Estimates from a network trained on simulations for materials that may not exist:

[ML-r²SCAN+rVV10] P63/mmc PtSn(10-10)/R-3m B6O(10-11) interface (remark: this method failed a lab check): ideal work of separation = 2.35 J m⁻²